Surrogate-model predictions

1. NdTe(100)/Ti2GaN(10-10) interface: ML-estimated r2SCAN+rVV10 work of separation 1.05 J/m²
2. NiGe(101)/LaMg(110) interface: ML-estimated r2SCAN+rVV10 work of separation 2.71 J/m²
3. BaHCl(001)/SnF3(100) interface: ML-estimated r2SCAN+rVV10 work of separation 0.41 J/m²
4. Ag(111)/Ta2O5(100) interface: ML-estimated r2SCAN+rVV10 (remark: this method failed a lab check: work of separation) work of separation 0.71 J/m²
5. HfB2(11-20)/La2Si2O7(001) interface: ML-estimated r2SCAN+rVV10 (remark: this method failed a lab check: work of separation) work of separation 1.73 J/m²
6. hexagonal CdSe(10-10)/PbS(111) interface: ML-estimated r2SCAN+rVV10 work of separation 0.57 J/m²
7. bcc W(110)/Cu3Al(100) interface: ML-estimated r2SCAN+rVV10 work of separation 4.16 J/m²
8. Ag2GeS3(110)/RbCl(100) interface: ML-estimated r2SCAN+rVV10 work of separation 0.26 J/m²
9. P63/mmc Dy(0001) on P4/nmm ZrSiS(001): ML-estimated r2SCAN+rVV10 work of separation 2.09 J/m²
10. PdHg(110)/NaCl(100) interface: ML-estimated r2SCAN+rVV10 (remark: this method failed a lab check: work of separation) work of separation 0.3 J/m²
11. SrMg2Sb2(0001)/InSe(0001) [P-6m2] interface: ML-estimated r2SCAN+rVV10 work of separation 0.33 J/m²
12. Ni2In3(10-10)/MgGeP2(101) interface: ML-estimated r2SCAN+rVV10 (remark: this method failed a lab check: work of separation) work of separation 1.95 J/m²
13. P63/mmc Ti3SiC2(0001) on R-3m Ba2NF(01-12): ML-estimated r2SCAN+rVV10 (remark: this method failed a lab check: work of separation) work of separation 0.93 J/m²
14. Ca(111)/LiAlO2(100): ML-estimated r2SCAN+rVV10 (remark: this method failed a lab check: a work of adhesion's change between two substrates) work of separation 0.4 J/m²
15. Pt2Ge(10-11)/P(010) interface: ML-estimated r2SCAN+rVV10 (remark: this method failed a lab check: work of separation) work of separation 1.52 J/m²
16. Au(100)/SrMnO3(100) interface: ML-estimated r2SCAN+rVV10 (remark: this method failed a lab check: work of separation) work of separation 1.38 J/m²
17. VB(010)/KErTe2(0001) interface: ML-estimated r2SCAN+rVV10 (remark: this method failed a lab check: work of separation) work of separation 0.44 J/m²
18. LaCd(110)/ZrSiS(001) interface: ML-estimated r2SCAN+rVV10 work of separation 1.43 J/m²
19. LaSeF(10-10)/NaCl(100) interface: ML-estimated r2SCAN+rVV10 work of separation 0.21 J/m²
20. Li(111)/LaOCl(001) interface: ML-estimated r2SCAN+rVV10 (remark: this method failed a lab check: work of separation) work of separation 0.38 J/m²
21. hexagonal C(0001)/TmAu(100) interface: ML-estimated r2SCAN+rVV10 work of separation 1.43 J/m²
22. P-6m2 MoP(0001) on Fm-3m Rb2O(111): ML-estimated r2SCAN+rVV10 (remark: this method failed a lab check: work of separation) work of separation 0.85 J/m²
23. AlB2-type YSi2(10-11)/LaZn(100) interface: ML-estimated r2SCAN+rVV10 work of separation 2.22 J/m²
24. Mo3Ge(110)/ZnWO4(010) interface: ML-estimated r2SCAN+rVV10 (remark: this method failed a lab check: work of separation) work of separation 1.71 J/m²